Estimated by a model fitted to DFT

formula; space group; case; functional; result
zinc-blende InP; F-43m; Nb on In's site next to interstitial Mn; ML-predicted HSE06; pair binding energy (Nb_In^•• + Mn_i^• ⇌ (Nb_In-Mn_i)^•••, energy released on pairing) -0.39 eV
α-alumina; -; Sn-Sr pair (Sn_Al–Sr_Al); ML-estimated HSE06; pair binding energy (p-type limit, EF = Ev, energy released on pairing) -0.31 eV
ordered Hf0.5Zr0.5O2; Pc, no. 7; In-O pair (In_Hf–O_i), alloy with ordered site occupancy; surrogate HSE06; pair binding energy (EF = Ev + Eg/2, energy released on pairing) -0.02 eV
GaN (gallium nitride); -; C-F pair (C_Ga–F_N); ML-HSE06; pair binding energy (C_Ga^• + F_N^•• ⇌ (C_Ga-F_N)^•••, energy released on pairing) 0.68 eV
m-zirconia; -; La-P pair (La_Zr–P_O); ML-predicted HSE06; pair binding energy (La_Zr′ + P_O^••••• ⇌ (La_Zr-P_O)^••••, energy released on pairing) 1.46 eV
MgO; Fm-3m; Sb on Mg's site next to Sc on Mg's site; surrogate HSE06; pair binding energy (Sb_Mg′ + Sc_Mg^× ⇌ (Sb_Mg-Sc_Mg)′, energy released on pairing) 0.69 eV
bixbyite indium oxide; Ia-3, no. 206; complex of a Si-on-O substitution and vanadium in an interstitial position; ML-predicted HSE06; pair binding energy (Si_O′ + vanadium_i^•• ⇌ (Si_O-vanadium_i)^•, energy released on pairing) 1.87 eV
CuAu-I ordered InGaAs2; P-4m2; Ca on In's site next to interstitial Cl, an ordered alloy; estimated HSE06; pair binding energy (Ca_In′ + Cl_i^• ⇌ (Ca_In-Cl_i)^×, energy released on pairing) 0.75 eV
4H-silicon carbide; -; Ga-Ti pair (Ga_C–Ti_Si); estimated HSE06; pair binding energy (Ga_C′ + Ti_Si^× ⇌ (Ga_C-Ti_Si)′, energy released on pairing) 0.37 eV
C; Fd-3m; O on C's site next to interstitial F; ML-predicted HSE06; pair binding energy (O_C′ + F_i′ ⇌ (O_C-F_i)′′, energy released on pairing) 1.05 eV
h-BN; P63/mmc; C on B's site next to interstitial Cr; estimated HSE06; pair binding energy (C_B^• + Cr_i^• ⇌ (C_B-Cr_i)^••, energy released on pairing) -0.74 eV
diamond cubic Si; Fd-3m; N on Si's site next to interstitial Si; ML-predicted HSE06; pair binding energy (N_Si^× + Si_i^• ⇌ (N_Si-Si_i)^•, energy released on pairing) 3.59 eV
monoclinic hafnium oxide; P2_1/c, no. 14; F-Si pair (F_O–Si_O); ML-predicted HSE06; pair binding energy (n-type limit, EF = Ec, energy released on pairing) 0.73 eV
zincblende Si0.5Ge0.5; F-43m, no. 216; N-Na pair (N_Ge–Na_i), alloy with ordered site occupancy; ML-estimated HSE06; pair binding energy (neutral defects, energy released on pairing) 1.3 eV
alpha-quartz silica; P3_221, no. 154; Cu-Li pair (Cu_i–Li_i); estimated HSE06; pair binding energy (Cu_i^• + Li_i^• ⇌ (Cu_i-Li_i)^••, energy released on pairing) -0.99 eV
rhombohedral lanthanum aluminate; R-3c, no. 167; F-Mo pair (F_O–Mo_La); surrogate HSE06; pair binding energy (F_O^• + Mo_La′ ⇌ (F_O-Mo_La)^×, energy released on pairing) 0.35 eV
cubic Sc2O3; Ia-3; Cu on Sc's site next to S on O's site; surrogate HSE06; pair binding energy (Cu_Sc^× + S_O^•• ⇌ (Cu_Sc-S_O)^••, energy released on pairing) 2.92 eV
beta-Si3N4; P63/m; In on Si's site next to Zn on Si's site; ML-estimated HSE06; pair binding energy (In_Si^× + Zn_Si^× ⇌ (In_Si-Zn_Si)^×, energy released on pairing) 0.54 eV
beta-Ga2O3; C2/m; Sc on Ga's site next to Sn on Ga's site; ML-estimated HSE06; pair binding energy (neutral defects, energy released on pairing) 0 eV
Si2N2O (disilicon dinitride oxide); Cmc2_1, no. 36; P-Sr pair (P_N–Sr_Si); ML-predicted HSE06; pair binding energy (p-type limit, EF = Ev, energy released on pairing) 2.8 eV
InGaZnO4 (IGZO); P2/m, no. 10; Re-Sn pair (Re_Ga–Sn_Ga), alloy with ordered site occupancy; ML-predicted HSE06; pair binding energy (neutral defects, energy released on pairing) 0.02 eV
2H-MoS2; P63/mmc; Ta on Mo's site next to Ti on Mo's site; ML-estimated HSE06; pair binding energy (n-type limit, EF = Ec, energy released on pairing) -1.01 eV
zinc-blende CdTe; F-43m; Zr on Cd's site next to interstitial Mn; ML-HSE06; pair binding energy (neutral defects, energy released on pairing) 0.31 eV
hexagonal lanthanum oxide; -; Mg-P pair (Mg_La–P_La); ML-HSE06; pair binding energy (Mg_La′ + P_La^× ⇌ (Mg_La-P_La)′, energy released on pairing) 0.36 eV